Estimates, from a fitted model

Each compound, then its ML-estimated rigidity [GPa]
BaBe13 | 89
F | 3.52
ZrMoCo | 55
SrSbPd | 25.9
VBr4 | 5.8
WNi | 125
Cd0.85Zn0.15GeAs2 | 30.8
TiCdNi2Sb2 | 46.3